However they are worded, all statements below give machine-learned estimates of the named method's results, not calculations or measurements. Some random noise has been added.

What does estimated HSE06 give for the binding energy for neutral pair from neutral constituents (energy released on pairing) of S substituting for Ge complexed with Sb substituting for Si in zinc blende Si0.5Ge0.5 (F-43m, an ordered alloy)? 1.2 eV.
The value we adopt for the estimated HSE06 incremental interstitial binding energy of an interstitial B atom trapped by a vacant site bordered by three In in substitutional positions in diamond-cubic Ge (Fd-3m) (remark: all defects neutral) is 3.49 eV.
The estimated HSE06 functional places the pairing energy (> 0 is attractive) for neutral pair from neutral constituents for interstitial chlorine complexed with interstitial ruthenium in Ge at about 0.75 eV.
Within the estimated HSE06 approximation, the E_bind for neutral pair from neutral constituents (positive = bound) for a barium–oxygen defect pair (Ba_Si–O_i) in zinc-blende SiGe (ordered alloy) takes the value 1.36 eV.
